Machine-learning estimates, not calculations

1. diamond cubic Si in Fd-3m, interstitial Co next to interstitial O: ML-HSE06 binding energy (positive if they attract) (Fermi level at the conduction band's bottom) 0.39 eV
2. cubic C in Fd-3m, O-N pair (O_C–N_i): ML-estimated HSE06 binding energy (positive if they attract) (O_C(+1) + N_i(0) → O_C–N_i(+1)) 4.14 eV
3. anatase TiO2 in I4_1/amd, Ca-Se pair (Ca_Ti–Se_O): surrogate HSE06 binding energy (positive if they attract) (Ca_Ti(-2) + Se_O(+6) → Ca_Ti–Se_O(+4)) 1.66 eV
4. zinc-blende InP in F-43m, Mn-N pair (Mn_In–N_i): ML-HSE06 binding energy (positive if they attract) (Mn_In(-1) + N_i(0) → Mn_In–N_i(-1)) 0.75 eV
5. wurtzite AlN, In-Sn pair (In_Al–Sn_Al): ML-HSE06 binding energy (positive if they attract) (In_Al(0) + Sn_Al(-1) → In_Al–Sn_Al(-1)) 0.12 eV
6. zinc-blende ZnSe in F-43m, Nb on Zn's site next to interstitial N: estimated HSE06 binding energy (positive if they attract) (between neutral defects) 1.93 eV
7. rock-salt MgO, Na-Ni pair (Na_Mg–Ni_Mg): ML-estimated HSE06 binding energy (positive if they attract) (Na_Mg(-1) + Ni_Mg(0) → Na_Mg–Ni_Mg(-1)) 0.12 eV
8. monoclinic HfO2, Li-Ta pair (Li_Hf–Ta_Hf): ML-HSE06 binding energy (positive if they attract) (Li_Hf(-3) + Ta_Hf(0) → Li_Hf–Ta_Hf(-3)) 0.22 eV
9. 3C-SiC, F-Mn pair (F_C–Mn_i): ML-estimated HSE06 (remark: shallow levels aren't counted) transition level above valence band (+1/0) 2 eV
10. zinc-blende GaP, Mn_i diffusion, q=+2: ML-estimated r²SCAN migration barrier 0.88 eV
11. cubic BAs in F-43m, Ga-As pair (Ga_B–As_i): ML-HSE06 binding energy (positive if they attract) (between neutral defects) 0.12 eV
12. tetragonal Hf1 O4 Si1 in I4_1/amd, Al-Ta pair (Al_Si–Ta_Si): surrogate HSE06 binding energy (positive if they attract) (Al_Si(0) + Ta_Si(+1) → Al_Si–Ta_Si(+1)) 0.13 eV
13. zinc-blende SiGe, defect pair of a C interstitial and a vanadium interstitial, ordered alloy: estimated HSE06 (remark: shallow levels aren't counted) transition level above valence band (+1/0) 0.4 eV
14. bixbyite Y2O3, Hf-Lu pair (Hf_Y–Lu_Y): surrogate HSE06 binding energy (positive if they attract) (Hf_Y(0) + Lu_Y(0) → Hf_Y–Lu_Y(0)) 0.12 eV
15. wurtzite GaN, Sn-Sr pair (Sn_Ga–Sr_Ga): ML-estimated HSE06 binding energy (positive if they attract) (Sn_Ga(+1) + Sr_Ga(-1) → Sn_Ga–Sr_Ga(0)) 0.4 eV
16. quartz (SiO2) in P3_221, Ca-C pair (Ca_Si–C_i): estimated HSE06 (remark: shallow levels aren't counted) transition level above valence band (0/-1) 3.44 eV
17. rhombohedral LaAlO3 in R-3c, In on La's site next to interstitial Co: ML-predicted HSE06 binding energy (positive if they attract) (between neutral defects) 0.54 eV
18. GaAs in F-43m, Hf migration by the interstitial mechanism, zinc-blende, charge +1: ML-estimated r²SCAN migration barrier 1.95 eV
19. diamond-cubic Ge in Fd-3m, In-Pt pair (In_Ge–Pt_Ge): surrogate HSE06 binding energy (positive if they attract) (In_Ge(-1) + Pt_Ge(0) → In_Ge–Pt_Ge(-1)) 0.45 eV
20. tetragonal SrTiO3, Zr-Zr pair (Zr_Sr–Zr_Sr): surrogate HSE06 (remark: shallow levels aren't counted) transition level above valence band (+1/0) 3.39 eV
21. bixbyite Sc2O3, Se-vacancy pair (Se_O–V_O): surrogate HSE06 binding energy (positive if they attract) (Se_O(0) + v_O(-1) → Se_O–v_O(-1)) 0.57 eV
22. tetragonal GeO2, Li-N pair (Li_Ge–N_i): ML-predicted HSE06 binding energy (positive if they attract) (Li_Ge(-3) + N_i(+1) → Li_Ge–N_i(-2)) 2.44 eV
23. monoclinic Ga2O3, As-Hf pair (As_O–Hf_Ga): estimated HSE06 (remark: shallow levels aren't counted) transition level above valence band (+2/+1) 2.09 eV
24. rutile SnO2 in P4_2/mnm, Sb-Ni pair (Sb_Sn–Ni_i): ML-estimated HSE06 binding energy (positive if they attract) (Fermi level at the valence band's top) -0.96 eV